Read every value below as a machine-learned estimate of what the stated method would give, not as a calculation or measurement. Some random noise has been added.

Checked the surrogate HSE06 pair binding energy (> 0 is attractive) for neutral defects for bromine incorporated on the silicon sublattice adjacent to the gold interstitial in zincblende Si0.5Ge0.5 (chemically ordered alloy) and got 2.1 eV.
For the binding energy (positive if they attract) (between neutral defects) for the Pt_Si-F_i associate in diamond cubic silicon, the surrogate HSE06 value is 1.0 eV.
Density functional theory with surrogate HSE06 puts the interstitial binding energy (relative to the existing neutral cluster and a distant neutral interstitial, positive if bound) for the Ti_i defect bound to a complex of one vacancy and four C on adjoining lattice sites in diamond cubic Si (Fd-3m) at 4.0 eV.
Note on a single Fe interstitial added to a monovacancy with three Se substituted in its first shell in α-Ge: incremental binding energy (separate cluster and interstitial minus the combined complex, all neutral) with surrogate HSE06 is about 2.3 eV.
The binding energy (positive if they attract) (between neutral defects) obtained with surrogate HSE06 for the Ru-Ca pair (Ru_i–Ca_Si) in diamond cubic Si is 2.4 eV.
With exchange and correlation described by surrogate HSE06, the binding energy (positive if they attract) (between neutral defects) for Ni(Si)–Mg(Si) in diamond cubic Si is 1.40 eV.
Density functional theory with surrogate HSE06 puts the pairing energy for neutral defects (positive if bound) for a complex of a magnesium dopant on a germanium site and a vanadium interstitial in zinc blende Si<sub>0.5</sub>Ge<sub>0.5</sub> (F-43m, ordered alloy structure) at 2.2 eV.
In surrogate HSE06, the pairing energy for neutral defects (energy released on pairing) associated with the B_Ge–Ta_Ge complex in Ge (germanium) is 1.52 eV.
At the surrogate HSE06 level, the incremental binding energy (separate cluster and interstitial minus the combined complex, all neutral) for the complex formed when a single Pd interstitial joins the vacancy-dopant cluster Mg4V in Si-I is about 2.6 eV.
